A fitted model's guesses for real and hypothetical materials (not first-principles results):

When LaSbO3 in Pm-3m is calculated with ML-r²SCAN, the mean sound speed is 2.98 km/s.
We ran ML-r²SCAN on SrMg6Sn2 in P-3m1 and found that its elastic constant (C13) is 22 GPa.